ML estimates (not simulated directly)

When S incorporated on the P sublattice (SP) in ordered Ga$_{0.25}$Al$_{0.75}$P (P-43m, cubic) is calculated with ML-r2SCAN with HSE06 band edges (remark: further charges may be stable), the (−/0) acceptor level above the valence band is 2.43 eV.
We ran ML-r2SCAN+rVV10 with HSE06 band edges on Sm incorporated on the W sublattice (SmW) in W$_3$Te$_2$Se$_4$ (P-6m2, hexagonal) (remark: further charges may be stable; 4f levels left out) and found that its (−/0) acceptor level above the valence band is 0.20 eV.
When Au incorporated on the O sublattice (AuO) in ordered Mg$_{0.75}$Zn$_{0.25}$O (P4/mmm, tetragonal) is calculated with ML-r2SCAN with HSE06 band edges (remark: further charges may be stable), the (−/0) acceptor level above the valence band is 3.10 eV.
We ran ML-HSE06 on Ni on Zr's site in CuInZrSe3 (Cmcm) (remark: further charges may be stable) and found that its (−/0) acceptor level above the valence band is 0.00 eV.
We ran ML-r2SCAN+rVV10 with HSE06 band edges on Ni incorporated on the Al sublattice (NiAl) in AlZnSbTe (R3m, rhombohedral) (remark: further charges may be stable) and found that its (−/0) acceptor level above the valence band is 0.50 eV.
When a Te monovacancy (VTe) in MnMg$_2$Te$_3$ (Cc, monoclinic) is calculated with ML-HSE06 (remark: further charges may be stable), the (−/0) acceptor level above the valence band is 2.53 eV.
When an As self-interstitial (As$_\text{i}$) in InLiFr$_2$As$_2$ (Cmce, orthorhombic) is calculated with ML-r2SCAN+rVV10 with HSE06 band edges (remark: further charges may be stable), the (−/0) acceptor level above the valence band is 0.77 eV.
We ran ML-DD-RSH-CAM on interstitial H in SrO2 (I4/mcm) (remark: further charges may be stable) and found that its (−/0) acceptor level above the valence band is 2.64 eV.